Approximate values from a learned model for possibly hypothetical materials:

ML-r²SCAN predicts that the (001) surface of Sc8ZrN6 (space group C2/m) has a work function of 3.80 eV. ML-r2SCAN+rVV10 gives a (100) slab of Sc$_2$MnO$_3$ (space group C2/m) a work function of 2.95 eV. ML-r²SCAN predicts that a (100) slab of VW$_4$Si$_{10}$ (space group I4/mmm) has a work function of 4.55 eV. ML-r²SCAN predicts that a (133) slab of KAu$_{10}$Po$_2$ (space group Fmmm) has a work function of 4.37 eV. ML-r²SCAN gives a (010) slab of HfTi$_2$C$_2$ (space group Immm) a work function of 3.66 eV. ML-r²SCAN gives the (111) surface of Ta2IrOs (space group Fm-3m) a work function of 4.16 eV. ML-r2SCAN+rVV10 predicts that the (10-10) surface of Ru2AlSn (space group P63/mmc) has a work function of 4.59 eV. ML-r²SCAN predicts that a (100) slab of SrPtAuSb$_2$ (space group P2$_1$/m) has a work function of 4.08 eV.